All results below come from a machine-learned surrogate that estimates what the named method would give; none is a calculation or measurement. Some random noise has been added.

For silicon-site barium neighboring silicon-site zinc in zincblende SiGe (F4̄3m, an ordered alloy), the binding energy (positive if they attract) (between neutral defects) at the ML-estimated HSE06 level of theory is 0.87 eV.
With ML-estimated HSE06, the binding energy (positive if they attract) (between neutral defects) for a nearest-neighbor Ag_i–Ti_i pair in silicon (Si) is 0.5 eV.
With the ML-estimated HSE06 functional, the capture energy (drop in energy on adding one neutral interstitial to the neutral cluster) for an extra boron atom between lattice sites trapped by a monovacancy with three Se substituted in its first shell in Si-I works out to 1.24 eV.
The complex binding energy for neutral pair from neutral constituents (> 0 is attractive) obtained with ML-estimated HSE06 for a pair made of substitutional C and interstitial Au in Si is about 0.4 eV.
The value we adopt for the ML-estimated HSE06 complex binding energy for neutral defects (positive = bound) of Se on Ge's site next to Sn on Ge's site in diamond-cubic Ge (Fd-3m) is 0.4 eV.
If ML-estimated HSE06 is used for N on Si's site next to interstitial Cr in zinc-blende SiGe (F-43m, an ordered alloy), the resulting E$_{bind}$ (energy cost of separating the pair) for neutral pair from neutral constituents is 2.30 eV.
When a vacant site bordered by three In and one P in substitutional positions in Si (silicon) is treated with ML-estimated HSE06, the vacancy-dopant cluster binding energy (amount by which the neutral cluster lies below all its isolated neutral parts) is 6.4 eV.
Question: For platinum at an interstitial site attached to the vacancy-dopant cluster Ge3V in diamond cubic Si (Fd-3m, No. 227), what is the interstitial detachment energy (cost of moving the added interstitial far from the cluster, all species neutral) in ML-estimated HSE06? Answer: about 4.1 eV.
At the ML-estimated HSE06 level, the complex binding energy (neutral pair from neutral constituents, energy released on pairing) for substitutional Nb neighboring substitutional In in Si (silicon) is 2.2 eV.
With exchange and correlation described by ML-estimated HSE06, the binding energy for neutral defects (> 0 is attractive) for a substitutional sulfur atom neighboring a substitutional gold atom ($\mathrm{S_{Si}}$–$\mathrm{Au_{Si}}$) in diamond cubic Si (Fd-3m) is 2.27 eV.
Estimated pair binding energy for neutral defects (positive if bound) for a chromium substitutional on germanium paired with an interstitial aluminum atom in zinc-blende SiGe (alloy with ordered site occupancy) (ML-estimated HSE06): 2.55 eV.
Turning to a vacancy decorated with one P and three C on adjacent substitutional sites in Si-I, the ML-estimated HSE06 overall cluster binding energy (all species neutral, positive when more stable than the fully separated parts) amounts to about 3.8 eV.
